Surrogate-model predictions for real and hypothetical materials (not simulated directly).

When SrLi2SeS (space group No. 108) is calculated with ML-r2SCAN meta-GGA, the r2SCAN gap without SOC is 3.17 eV.

We ran ML-r2SCAN meta-GGA on Na6V3GeP3O20 (space group I4/m) and found that its r2SCAN gap without SOC is 3.22 eV.

We ran ML-r2SCAN meta-GGA on TeS2O8 (space group No. 5) and found that its r2SCAN gap without SOC is 3.56 eV.

We ran ML-r2SCAN meta-GGA on BiRhF6 (space group R-3) and found that its r2SCAN gap without SOC is 2.06 eV.

When Ge(SO4)2·2H2O (space group No. 14) is calculated with ML-r2SCAN meta-GGA, the r2SCAN gap without SOC is 5.10 eV.

When Fr7O2IBr2 (space group No. 139) is calculated with ML-r2SCAN meta-GGA, the r2SCAN gap without SOC is 1.02 eV.

When K2Sn3Br8 (space group No. 12) is calculated with ML-r2SCAN meta-GGA, the r2SCAN gap without SOC is 2.77 eV.

When YGaAl2O6 (space group C2/c) is calculated with ML-r2SCAN meta-GGA, the r2SCAN gap without SOC is 4.30 eV.

We ran ML-r2SCAN meta-GGA on AgBaSeS (space group No. 12) and found that its r2SCAN gap without SOC is 0.67 eV.

We ran ML-r2SCAN meta-GGA on Sr3InSe4Br (space group No. 140) and found that its r2SCAN gap without SOC is 2.68 eV.

We ran ML-r2SCAN meta-GGA on C4H8BaO10P2 (space group No. 146) and found that its r2SCAN gap without SOC is 5.68 eV.

When RbCu10B3As2O24 (space group No. 2) is calculated with ML-r2SCAN meta-GGA, the r2SCAN gap without SOC is 0.77 eV.